a-Si<sub>0.8</sub>Mg<sub>0.2</sub>O<sub>1.8</sub>–GaN interface | ML-r²SCAN with hybrid band edges (remark: a learned potential made the glass; this method failed a lab check) | conduction band offset ΔE<sub>c</sub> (positive if lower in GaN): 3.75 eV
(110) tetragonal TiPd<sub>2</sub>O<sub>6</sub> surface [#136] | ML-DFT (r2SCAN) | valence band maximum below the vacuum level: 7.14 eV